Ba$_{4}$P$_{2}$O (space group Cmce) | ML-r2SCAN+rVV10 | zero-point energy (ZPE): 24.4 meV per atom
Mg$_{3}$IrPd$_{2}$Sn$_{3}$ (space group P$\bar{6}$2m) | ML-r²SCAN | L* value: 78.8
RbFeBO3 (space group C2) | ML-r2SCAN+U shifted to the HSE06 gap | birefringence Δn at long wavelengths: 0.058
Ba$_{2}$Co(PO$_{4}$)$_{2}$ (space group P2$_{1}$/c), at 300 K | ML-r2SCAN+U | wavenumber below which vibrational modes carry 90% of the heat current: 126 cm^-1
Cs$_{3}$Pb$_{4}$F$_{12}$ (space group Im$\bar{3}$) | ML-r²SCAN | ε″ (interband, 0.5 eV): 0.47
CaGdAs$_{3}$O$_{11}$ (space group P4/nbm) | ML-r2SCAN shifted to the HSE06 gap | theoretical maximum power conversion efficiency of a 0.5 μm thick solar cell from direct absorption: 0.1 %
CaBeZr2N4 (space group No. 63) | ML-r²SCAN | universal anisotropy factor A$_{U}$: 0.44
La$_{2}$NiAlO$_{6}$ (space group C2/m) | ML-r2SCAN+U | hydrostatic bulk modulus: 177 GPa
K$_{2}$SrF$_{4}$ (space group Pbam) | ML-r2SCAN with spin–orbit coupling | spin-splitting strength α in the conduction band: 0.0000 eV Å
LiIn$_{5}$S$_{8}$ (space group F$\bar{4}$3m), at 300 K | ML-r²SCAN | lattice thermal conductivity κ$_{L}$ for 100 nm grains: 1.99 W/(m K)
Zn$_{3}$P$_{2}$O$_{8}$ (space group P$\bar{3}$m1) | ML-r2SCAN shifted to the HSE06 gap | predicted E$_{onset}$ − E$_{g}$: 1.079 eV
La$_{6}$Ta$_{2}$BePt$_{12}$ (space group P3m1) | ML-r²SCAN | fraction of daylight transmitted by a 10-nm-thick film: 24.9 %
KCr$_{3}$O$_{5}$ (space group C2/m) | ML-r2SCAN+U shifted to the HSE06 gap | theoretical maximum power conversion efficiency of a 0.5 μm thick solar cell from direct absorption: 0.0 %
TiMoRuGa (space group I$\bar{4}$m2) | ML-r²SCAN (remark: probably metallic, and in good metals electrons carry most of the heat) | glass limit of κ$_{lat}$: 1.16 W/(m K)
BiPO$_{4}$ (space group C2) | ML-r2SCAN shifted to the HSE06 gap with spin–orbit coupling | birefringence Δn at long wavelengths: 0.076
CaMgSe$_{2}$ (space group R3m) | ML-r2SCAN with independent particles and HSE06's gap | Abbe no.: 13.8